| Compound | Functional | Remark | n-type barrier height [eV] |
|---|---|---|---|
| 1L PtTe2/CoSi2 (110) | ML-r²SCAN+rVV10 with HSE06 band edges | this method failed a lab check | 0.89 |
| 1L Bi2Te3/Pd (100) | ML-r²SCAN+rVV10 with HSE06 band edges | this method failed a lab check | -0.38 |
| 1L WS2/NiSi2 (110) | ML-r²SCAN+rVV10 with HSE06 band edges | this method failed a lab check | 1.01 |
| 1L MoS2/IrTe2 | ML-r²SCAN+rVV10 with HSE06 band edges | this method failed a lab check | 0.79 |
| monolayer α-In2Se3 (tetrahedral In down) on ZrN(100) | ML-r²SCAN+rVV10 with HSE06 band edges | this method failed a lab check | -0.02 |
| monolayer Bi2Te3 on Ru(10-11) | ML-r²SCAN+rVV10 with HSE06 band edges | this method failed a lab check | -0.60 |
| monolayer ZrNCl on PtTe | ML-r²SCAN+rVV10 with HSE06 band edges | this method failed a lab check | 0.29 |
| monolayer GeS on Pb(111) | ML-r²SCAN+rVV10 with HSE06 band edges | this method failed a lab check | 0.83 |
| 1L BiOBr/Ru (10-10) | ML-r²SCAN+rVV10 with HSE06 band edges | this method failed a lab check | -0.45 |
| 1L phosphorene/NiTe2 | ML-r²SCAN+rVV10 with HSE06 band edges | this method failed a lab check | 0.72 |
| 1L PtS2/Ti (10-11) | ML-r²SCAN+rVV10 with HSE06 band edges | this method failed a lab check | 2.00 |
| 1L TiS3/Ru (10-10) | ML-r²SCAN+rVV10 with HSE06 band edges | this method failed a lab check | 0.05 |
| 1L MoSe2/Tl (10-10) | ML-r²SCAN+rVV10 with HSE06 band edges | this method failed a lab check | 0.39 |
| 1L WSSe (S side down)/Zn (0001) | ML-r²SCAN+rVV10 with HSE06 band edges | this method failed a lab check | 0.37 |
| monolayer antimonene on Mo(100) | ML-r²SCAN+rVV10 with HSE06 band edges | this method failed a lab check | 1.09 |
| 1L antimonene/Bi (0001) | ML-r²SCAN+rVV10 with HSE06 band edges | this method failed a lab check | 0.56 |
| 1L GeSe/Ir (100) | ML-r²SCAN+rVV10 with HSE06 band edges | this method failed a lab check | 0.72 |
| 1L GaS/HfSiS | ML-r²SCAN+rVV10 with HSE06 band edges | this method failed a lab check | 1.19 |
| monolayer PdS2 on Nb(110) | ML-r²SCAN+rVV10 with HSE06 band edges | this method failed a lab check | 1.27 |
| 1L BiOI/VTe2 | ML-r²SCAN+rVV10 with HSE06 band edges | this method failed a lab check | 0.05 |
| 1L PdS2/Ag (111) | ML-r²SCAN+rVV10 with HSE06 band edges | this method failed a lab check | 0.44 |
| 1L Bi2Se3/NbC (100) | ML-r²SCAN+rVV10 with HSE06 band edges | this method failed a lab check | -0.89 |
| 1L Bi2Te3/VSe2 | ML-r²SCAN+rVV10 with HSE06 band edges | this method failed a lab check | 0.03 |
| 1L MoSi2N4/NiSi2 (111) | ML-r²SCAN+rVV10 with HSE06 band edges | this method failed a lab check | 0.83 |